Within ML-DFT-r2SCAN, Sc4Te5Y [I4/m] is found to have a mean acoustic wave velocity of 2.58 km/s.

Within ML-DFT-r2SCAN, BaSrAu2Si2 [P-3m1] is found to have a mean acoustic wave velocity of 2.23 km/s.

CoNi6Zr2 [C2/m] was studied in ML-DFT-r2SCAN, where its mean acoustic wave velocity equals 3.35 km/s.

Within ML-r2SCAN+U, Lu3VNi6O14 [Cc] is found to have a mean acoustic wave velocity of 3.37 km/s.